ML-HSE06 gives the point defect Si_Ga in InGaO3 [P63/mmc] (remark: further charges may be stable) a donor ionization energy (1+/0) of 0.01 eV.
ML-r2SCAN with HSE06 band edges predicts that the point defect V_Ge in Sr2Ge3O8 [C2/m] (remark: further charges may be stable) has a donor ionization energy (1+/0) of 3.44 eV.
ML-r2SCAN with HSE06 band edges gives the point defect Te_S in ordered MgTe0.2S0.8 [I4/mmm] (remark: further charges may be stable) a donor ionization energy (1+/0) of 2.29 eV.
ML-DD-RSH-CAM predicts that the point defect Al_Mn in MnAl2Te4 [I-4] (remark: further charges may be stable) has a donor ionization energy (1+/0) of 0.59 eV.
ML-HSE06 gives Gd on Ge's site in Y3CuGeSe7 [P63] (remark: further charges may be stable; 4f levels left out) a donor ionization energy (1+/0) of 1.78 eV.
ML-HSE06 predicts that Sn on V's site in Ca2BiVO6 [Cmc21] (remark: further charges may be stable) has a donor ionization energy (1+/0) of 3.43 eV.
ML-HSE06 gives Zr on Lu's site in Lu2SnBrF7 [Pnma] (remark: further charges may be stable) a donor ionization energy (1+/0) of 1.59 eV.
ML-r2SCAN with HSE06 band edges predicts that the point defect Br_S in NaGaS3 [P21/c] (remark: further charges may be stable) has a donor ionization energy (1+/0) of 1.83 eV.
ML-r2SCAN with HSE06 band edges gives the point defect O_S in AlSi2S [P-3m1] (remark: further charges may be stable) a donor ionization energy (1+/0) of 1.73 eV.
ML-r2SCAN with HSE06 band edges predicts that N on Cl's site in Mg2NCl [Cmmm] (remark: further charges may be stable) has a donor ionization energy (1+/0) of 3.03 eV.
ML-r2SCAN with HSE06 band edges gives vanadium substituting for Be in BeZnSn2As4 [I-42m] (remark: further charges may be stable) a donor ionization energy (1+/0) of 0.22 eV.
ML-HSE06 gives the point defect F_O in BaGe2O5 [Cmce] (remark: further charges may be stable) a donor ionization energy (1+/0) of 0.00 eV.
ML-r2SCAN with HSE06 band edges gives the point defect Nb_Ti in TiSiO4 [F-43m] (remark: further charges may be stable) a donor ionization energy (1+/0) of 1.50 eV.
ML-r2SCAN with HSE06 band edges gives the point defect Li_Ca in Ba2CaN2 [I4/mmm] (remark: further charges may be stable) a donor ionization energy (1+/0) of 0.93 eV.
ML-HSE06 predicts that the point defect Si_Ga in ZnInGaO4 [R3m] (remark: further charges may be stable) has a donor ionization energy (1+/0) of 0.02 eV.
ML-r2SCAN with HSE06 band edges predicts that the point defect Al_Zn in ordered ZnTe0.5S0.5 [Cm] (remark: further charges may be stable) has a donor ionization energy (1+/0) of 0.02 eV.
ML-r2SCAN with HSE06 band edges gives the point defect Cl_O in NaAuO2 [P21/c] (remark: further charges may be stable) a donor ionization energy (1+/0) of 1.23 eV.
ML-HSE06 gives the point defect Br_Te in Ag2CdGeTe2Se2 [C2] (remark: further charges may be stable) a donor ionization energy (1+/0) of 0.01 eV.
ML-HSE06 gives the point defect In_Bi in YBiSe3 [P21/m] (remark: further charges may be stable) a donor ionization energy (1+/0) of 1.68 eV.
ML-r2SCAN+rVV10 with HSE06 band edges predicts that Br on S's site in SrS3 [P-421m] (remark: further charges may be stable) has a donor ionization energy (1+/0) of 1.80 eV.
ML-HSE06 gives the point defect Sr_Ag in Ag2V4O11 [C2/m] (remark: further charges may be stable) a donor ionization energy (1+/0) of 0.10 eV.
ML-r2SCAN with HSE06 band edges predicts that the point defect Ca_Ba in BaSr(GeO3)2 [R-3c] (remark: further charges may be stable) has a donor ionization energy (1+/0) of 3.32 eV.
ML-HSE06 gives the point defect N_S in Na2HgS2 [I4/mmm] (remark: further charges may be stable) a donor ionization energy (1+/0) of 1.77 eV.
ML-HSE06 gives the point defect H_i in ordered In0.5Ga0.5As [P-4m2] (remark: further charges may be stable) a donor ionization energy (1+/0) of 0.01 eV.
ML-r2SCAN with HSE06 band edges gives the point defect H_i in MgAl4As4S [R3m] (remark: further charges may be stable) a donor ionization energy (1+/0) of 1.12 eV.
ML-HSE06 gives interstitial H in SiAs4Se8 [F-43m] (remark: further charges may be stable) a donor ionization energy (1+/0) of 0.07 eV.
ML-DD-RSH-CAM predicts that F on Te's site in CdTe [P6422] (remark: further charges may be stable) has a donor ionization energy (1+/0) of 0.00 eV.
ML-r2SCAN with HSE06 band edges gives the point defect Li_i in CaGeO3 [Pnma] (remark: further charges may be stable) a donor ionization energy (1+/0) of 0.00 eV.
ML-r2SCAN with HSE06 band edges gives the point defect Ga_Gd in Pr3GdGa12O24 [Pcca] (remark: further charges may be stable; 4f levels left out) a donor ionization energy (1+/0) of 3.90 eV.
ML-r2SCAN with HSE06 band edges predicts that the point defect Al_Mg in Sr3Mg2In2As4 [P-3m1] (remark: further charges may be stable) has a donor ionization energy (1+/0) of 0.02 eV.
ML-HSE06 gives the point defect Cu_In in AlZn7In4Sb3O22 [Cmcm] (remark: further charges may be stable) a donor ionization energy (1+/0) of 2.88 eV.
ML-HSE06 predicts that the point defect O_i in MgZnAl4O8 [Pmma] (remark: further charges may be stable) has a donor ionization energy (1+/0) of 5.11 eV.